ML-r2SCAN gives HfSc₃InNi₂Ge₄ (Cm) a DOS at EF of 0.33 per eV per atom. ML-r2SCAN gives Ca₃Tl₅ (Cmcm) a DOS at EF of 0.42 per eV per atom. ML-r2SCAN gives Yb2Zn24Mo3Pt6Pb6 (P63/mmc) a DOS at EF of 0.38 per eV per atom. ML-r2SCAN predicts that La₂Au₄MgBi (P-3m1) has a DOS at EF of 0.43 per eV per atom. ML-r2SCAN gives TiCo₂SnPdRh (I-42m) a DOS at EF of 0.34 per eV per atom. ML-r2SCAN gives Al₁₂Cu₂Pd (R-3m) a DOS at EF of 0.33 per eV per atom. ML-r2SCAN gives Sr₆NiAg₅ (Cmmm) a DOS at EF of 0.8 per eV per atom. ML-r2SCAN predicts that Er₂Au₄In₃Sn (P-4m2) has a DOS at EF of 0.39 per eV per atom. ML-r²SCAN+rVV10 gives La₂ErTe (R-3m) a DOS at EF of 0.9 per eV per atom. ML-r2SCAN predicts that Th₅Sc₃Ga₂N₇ (Immm) has a DOS at EF of 0.23 per eV per atom. ML-r2SCAN gives PrTl₃ (Pm-3m) a DOS at EF of 0.53 per eV per atom. ML-r2SCAN predicts that CdRhAs₄ (P2₁/c) has a DOS at EF of 0.42 per eV per atom.